Surrogate-model predictions

Fd-3m YRh2(100) on Fm-3m CeO2(110); ML-r2SCAN+rVV10 (remark: this method failed a lab check: work of separation); work of separation: 2.36 J/m²
hexagonal Ta$_2$GaC (0001)/orthorhombic YSi (001) interface; ML-r2SCAN+rVV10; work of separation: 3.17 J/m²
hexagonal CaP (10$\bar{1}$0)/orthorhombic SrTa$_2$O$_6$ (100) interface; ML-r2SCAN+rVV10; work of separation: 1.4 J/m²
Fm-3m Rh2P(110) on Fm-3m Ag(100); ML-r2SCAN+rVV10; work of separation: 2.23 J/m²
tetragonal TeO$_2$ (100)/tetragonal BaTe$_3$ (100) interface; ML-r2SCAN+rVV10; work of separation: 0.29 J/m²
tetragonal Pr$_2$O$_2$Te (101)/orthorhombic BaCu$_2$S$_2$ (101) interface; ML-r2SCAN+rVV10; work of separation: 0.94 J/m²
orthorhombic HfGe$_2$ (010)/orthorhombic PbZrO$_3$ (001) interface; ML-r2SCAN+rVV10 (remark: this method failed a lab check: work of separation); work of separation: 1.49 J/m²
cubic V$_3$Ge (110)/tetragonal MnPt (101) interface; ML-r2SCAN+rVV10; work of separation: 4.31 J/m²
P-62m Pt2Ge(11-21) on P63/mmc AlTi4N3(0001); ML-r2SCAN+rVV10; work of separation: 5.04 J/m²
orthorhombic Fe$_3$Al$_2$Si$_4$ (001)/hexagonal HfB$_2$ (11$\bar{2}$0) interface; ML-r2SCAN+rVV10; work of separation: 4.31 J/m²
W (110) [Im$\bar{3}$m]/hexagonal Os (0001) interface; ML-r2SCAN+rVV10; work of separation: 6.34 J/m²
tetragonal KAgO (101)/SnSe (111) [Cmcm] interface; ML-r2SCAN+rVV10; work of separation: 0.55 J/m²